Surrogate-model predictions

We ran estimated HSE06 on Mn on Ga's site next to interstitial Cu in wurtzite GaN in P63mc and found that its energy lowering upon pairing, Mn_Ga(0) + Cu_i(+1) → Mn_Ga–Cu_i(+1) is 0.84 eV.
We ran ML-estimated HSE06 on the first-neighbour pair formed by As substituting for C and F at a site normally held by Si in 4H-SiC and found that its binding energy of the neutral pair is 3.52 eV.